Within ML-r2SCAN+rVV10, Li(110) on NbC(110) (rock salt structure) (remark: this method failed a lab check) is found to have a work of adhesion (at most twice the metal's surface energy) of 1.1 J/m².
La2Ni3RuGe4 (space group P-4m2) was studied in ML-DFT-r2SCAN, where its cohesive energy equals 5.1 eV/atom.
Within ML-DFT-r2SCAN, AgInZrTe2S (space group I-4) is found to have an elastic constant (C33) of 54 GPa.
Within ML-DFT-r2SCAN, Ti3Cu12Sn (space group P4/mmm) is found to have a reflectance (633 nm) of 55 %.
Within ML-DFT-r2SCAN, Mn3Ru5 (space group P21/m) is found to have an elastic constant (C12) of 133 GPa.
Within ML-r2SCAN+rVV10 and r2SCAN, diantimony tritelluride (Sb2Te3) (space group P-3m1) is found to have a hole Frohlich coupling of 0.27.
Within ML-DFT-r2SCAN, SrCuRhSi2 (space group I-4m2) is found to have an elastic constant (C66) of 41 GPa.
Y4GaCSb (space group Cmcm) was studied in ML-DFT-r2SCAN, where its cohesive energy equals 5.0 eV/atom.
Within ML-r2SCAN+U, SrCo2MnF8 (space group Cmmm) is found to have a vibrational free energy (100 K) of 41 meV/atom.
Y2MnAuAl4 (space group C2) was studied in ML-DFT-r2SCAN, where its cohesive energy equals 4.2 eV/atom.
Nb3Zn2N (space group C2/m) was studied in ML-DFT-r2SCAN, where its elastic constant (C13) equals 119 GPa.
Within ML-DFT-r2SCAN, Zr3Sc15Al4Co3Au18 (space group P2/m) is found to have an interband ε2 (0.5 eV) of 78.
Within ML-DFT-r2SCAN, PdAgAu6 (space group Amm2) is found to have a lowest plasmon of 22 eV.
Sr2Zn3PtGe4 (space group P-4m2) was studied in ML-DFT-r2SCAN, where its reflectance (550 nm) equals 47 %.
Within ML-r2SCAN+rVV10, Ca2MgBiS (space group Cmc21) is found to have a cohesive energy with spin-orbit coupling of 3.5 eV/atom.
Zn2RuWS6 (space group C2) was studied in ML-r2SCAN+rVV10, where its density equals 5.4 g/cm³.
Mn2Sn (space group Cmcm) was studied in ML-DFT-r2SCAN, where its colour CIELAB (L*) equals 78.
Within ML-r2SCAN shifted to the HSE06 gap, K3Sr2NpO6 (space group C2/m) is found to have an onset of direct absorption at 10 per μm of 5.5 eV.
Mg5Cu4NiGe4Pd2 (space group Cm) was studied in ML-DFT-r2SCAN, where its interband ε2 (1 eV) equals 29.
Within ML-r2SCAN+rVV10, In5BiRh (space group P1) is found to have a states at Fermi level of 0.38 per eV per atom.
Within ML-r2SCAN+U, NaPSb2O6 (space group Pa-3) is found to have a density of 4.5 g/cm³.
Within ML-r2SCAN with HSE06 band edges, TaSi2 on H-terminated diamond(110) (remark: this method failed a lab check) is found to have a hole barrier of 0.4 eV.
Within ML-DFT-r2SCAN, Pt2Zn6N (space group P4/nmm) is found to have a reflectance (550 nm) of 49 %.
Within ML-r2SCAN+rVV10, Pnma Ni3B(010) on I4/mmm BaO2(001) is found to have an interface dipole of 0.6 eV.